Approximate values from a learned model

formula; symmetry; functional; magnetization [T]
NaCa6GdF16; No. 187; ML-r2SCAN0; 0.274
C7H9CoAsO7; No. 2; ML-r2SCAN+U+rVV10; 0.078
ScMnFe2; No. 63; ML-DFT-PBEsol; 0.267
Mg8Hg3OsTe12; No. 1; ML-r2SCAN+rVV10; 0.002